monoclinic V$_{3}$Ga$_{4}$Si$_{3}$AsW(20$\bar{1}$) surface (#12) | an ML model of the study of adsorption in HSE06+D4 (starting from r2SCAN's structures) | energy of adsorption of CO from the D4-corrected HSE06 hybrid functional -1.90 eV
orthorhombic PtPd$_{2}$Au$_{3}$Be$_{4}$(001) surface (#38) | ML-RPBE | adsorption energy of atomic chlorine at the GGA-RPBE level -0.71 eV
monoclinic ScHf$_{4}$Ti (#5) | ML-r²SCAN | ħω_p 2.75 eV
rhombohedral SrRuAg$_{2}$ (#166) | ML-r²SCAN | ħω_p 3.70 eV
tetragonal BaTe$_{3}$(001)/rhombohedral CaGa$_{2}$As$_{2}$(10$\bar{1}$4) interface | ML-r2SCAN+rVV10 with HSE06 band edges | valence band step from CaGa$_{2}$As$_{2}$ to BaTe$_{3}$ -1.70 eV
trigonal Sr$_{3}$Y$_{3}$Mg$_{4}$In$_{6}$Au$_{2}$ (#164) | ML-r²SCAN | shear elastic modulus 28.2 GPa
monoclinic Tl$_{3}$TcCl$_{7}$ (#8) | ML-r2SCAN+rVV10 | m$_{h}$ 2.71 m₀
monoclinic VFeGe$_{2}$ (#4) | ML-r2SCAN, quasi-harmonic to first order | r2SCAN-calculated average linear thermal expansivity at room temperature 15.4 ppm/K
tetragonal HgCdTe$_{2}$(100) [zincblende (110)]/rhombohedral CaPdF$_{6}$(01$\bar{1}$2) interface | ML-r2SCAN+rVV10 with HSE06 band edges | valence band step from CaPdF$_{6}$ to HgCdTe$_{2}$ 3.76 eV
ML MoSSe (S side down) on an Ir(111) electrode | ML-r2SCAN+rVV10 | work per unit area to rigidly separate the interface 1.41 J/m^2
monoclinic BPSeS$_{2}$ (#14) | ML-r²SCAN | high-frequency dielectric constant 5.22
ML InSe on a VSe$_{2}$ electrode | ML-r2SCAN+rVV10 with HSE06 band edges (remark: this method failed a lab check) | Φ$_{Bn}$ 1.05 eV